crystal; functional; remark; conduction band offset of the second layer with respect to the first layer [eV]
β-AlxIn1−xGaO3 (x = 0.75)/β-Al1.25In0.5Ga0.25O3 heterostructure, (010) orientation, at the in-plane lattice constant of β-Ga2O3; an ML model of a dielectric-dependent hybrid with spin–orbit coupling; this method failed a lab check; -0.12
KTaxNb1−xO3 (x = 0.25)/PbTiO3 heterostructure, (001) orientation, at the in-plane lattice constant of SrTiO3; an ML model of a dielectric-dependent hybrid with spin–orbit coupling; this method failed a lab check; 0.48
β-Al0.25Ga1.75O3/β-Ga2O3 on β-Al0.75In0.25GaO3(010); an ML model of a dielectric-dependent hybrid with spin–orbit coupling; this method failed a lab check; -0.24
β-Al1.25In0.5Ga0.25O3/β-AlInxGa1−xO3 (x = 0.5) heterostructure, (010) orientation, at the in-plane lattice constant of β-Al1.5Ga0.5O3; an ML model of a dielectric-dependent hybrid with spin–orbit coupling; this method failed a lab check; -0.40
SrxCa1−xSnO3 (x = 0.5)/SrZrO3 heterostructure, (001) orientation, at the in-plane lattice constant of BaHf0.5Sn0.5O3; an ML model of a dielectric-dependent hybrid with spin–orbit coupling; this method failed a lab check; 1.87
β-(InxGa1−x)2O3 (x = 0.25)/β-(AlxGa1−x)2O3 (x = 0.25) heterostructure, (001) orientation, at the in-plane lattice constant of β-Ga2O3; an ML model of a dielectric-dependent hybrid with spin–orbit coupling; this method failed a lab check; 0.71
β-Al0.25In0.5Ga1.25O3/β-AlInxGa1−xO3 (x = 0.5) heterostructure, (001) orientation, at the in-plane lattice constant of β-Al0.75Ga1.25O3; an ML model of a dielectric-dependent hybrid with spin–orbit coupling; this method failed a lab check; 0.32
PbSnO3/PbSn0.5Ti0.5O3 on KNbO3(001); an ML model of a dielectric-dependent hybrid with spin–orbit coupling; this method failed a lab check; 0.36
LaxBi1−xScO3 (x = 0.5)/LaxY1−xInO3 (x = 0.5) heterostructure, (001) orientation, at the in-plane lattice constant of Sr0.5Ca0.5ZrO3; an ML model of a dielectric-dependent hybrid with spin–orbit coupling; this method failed a lab check; 0.41
β-Al1.5Ga0.5O3/β-Al0.75Ga1.25O3 on β-AlGaO3(−201); an ML model of a dielectric-dependent hybrid with spin–orbit coupling; this method failed a lab check; -0.67
β-Al1.5In0.5O3/β-Al0.75In0.25GaO3 on β-Al0.75Ga1.25O3(001); an ML model of a dielectric-dependent hybrid with spin–orbit coupling; this method failed a lab check; -0.34
CaSnO3/YAl0.5Sc0.5O3 on Ba0.5Pb0.5TiO3(001); an ML model of a dielectric-dependent hybrid with spin–orbit coupling; this method failed a lab check; 2.49
β-Al0.25In0.5Ga1.25O3/β-(AlxGa1−x)2O3 (x = 0.125) heterostructure, (001) orientation, at the in-plane lattice constant of β-Al0.75In0.25GaO3; an ML model of a dielectric-dependent hybrid with spin–orbit coupling; this method failed a lab check; 0.38
β-Ga2O3/β-Al1.25In0.5Ga0.25O3 on β-AlGaO3(−201); an ML model of a dielectric-dependent hybrid with spin–orbit coupling; this method failed a lab check; 0.54
LaYO3/Ba0.5Ca0.5Zr0.25Hf0.75O3 on BaZrO3(001); an ML model of a dielectric-dependent hybrid with spin–orbit coupling; this method failed a lab check; -1.40
PbSnO3/NaTa0.5Sb0.5O3 on SrGeO3(001); an ML model of a dielectric-dependent hybrid with spin–orbit coupling; this method failed a lab check; 1.04
PbTiO3/KxAg1−xNbO3 (x = 0.5) heterostructure, (001) orientation, at the in-plane lattice constant of BiScO3; an ML model of a dielectric-dependent hybrid with spin–orbit coupling; this method failed a lab check; -0.36
PbSnO3/AgTaO3 on SrTiO3(001); an ML model of a dielectric-dependent hybrid with spin–orbit coupling; this method failed a lab check; 0.10
PbZrxTi1−xO3 (x = 0.25)/BaxPb1−xHfO3 (x = 0.5) heterostructure, (001) orientation, at the in-plane lattice constant of PbSnO3; an ML model of a dielectric-dependent hybrid with spin–orbit coupling; this method failed a lab check; 1.35
PbHfO3/Ba0.5Sr0.5Zr0.75Sn0.25O3 heterostructure, (001) orientation, at the in-plane lattice constant of Ba0.5Sr0.5ZrO3; an ML model of a dielectric-dependent hybrid with spin–orbit coupling; this method failed a lab check; 1.41
KTaO3/LaYO3 heterostructure, (001) orientation, at the in-plane lattice constant of BaSnO3; an ML model of a dielectric-dependent hybrid with spin–orbit coupling; this method failed a lab check; 3.11
LaAlxGa1−xO3 (x = 0.75)/La0.5Bi0.5Ga0.25Sc0.75O3 heterostructure, (001) orientation, at the in-plane lattice constant of BaTi0.5Ge0.5O3; an ML model of a dielectric-dependent hybrid with spin–orbit coupling; this method failed a lab check; -0.95
LaGaO3/Ca0.5Pb0.5Sn0.5Ti0.5O3 on BiScO3(001); an ML model of a dielectric-dependent hybrid with spin–orbit coupling; this method failed a lab check; -1.03
β-AlInxGa1−xO3 (x = 0.25)/β-Ga2O3 heterostructure, (010) orientation, at the in-plane lattice constant of β-Al0.5Ga1.5O3; an ML model of a dielectric-dependent hybrid with spin–orbit coupling; this method failed a lab check; -0.62
BaZrxTi1−xO3 (x = 0.75)/PbZrO3 heterostructure, (001) orientation, at the in-plane lattice constant of GdScO3; an ML model of a dielectric-dependent hybrid with spin–orbit coupling; this method failed a lab check; -0.02
β-In0.25Ga1.75O3/β-Al1.25In0.25Ga0.5O3 on β-Al1.5Ga0.5O3(−201); an ML model of a dielectric-dependent hybrid with spin–orbit coupling; this method failed a lab check; 0.87
LaGaO3/BiScO3 heterostructure, (001) orientation, at the in-plane lattice constant of Ba0.5Sr0.5TiO3; an ML model of a dielectric-dependent hybrid with spin–orbit coupling; this method failed a lab check; -1.07
BaSnO3/CaZr0.75Ti0.25O3 on LaInO3(001); an ML model of a dielectric-dependent hybrid with spin–orbit coupling; this method failed a lab check; 1.89
SrZrO3/LaIn0.25Y0.75O3 on KTaO3(001); an ML model of a dielectric-dependent hybrid with spin–orbit coupling; this method failed a lab check; 1.08
Sr0.5Pb0.5SnO3/Sr0.5Pb0.5HfO3 on SrHf0.5Ti0.5O3(001); an ML model of a dielectric-dependent hybrid with spin–orbit coupling; this method failed a lab check; 1.19
SrHfO3/SrxPb1−xZrO3 (x = 0.5) heterostructure, (001) orientation, at the in-plane lattice constant of PbHfO3; an ML model of a dielectric-dependent hybrid with spin–orbit coupling; this method failed a lab check; -0.82
CaZr0.5Ge0.5O3/NaSbO3 on PbTiO3(001); an ML model of a dielectric-dependent hybrid with spin–orbit coupling; this method failed a lab check; -3.76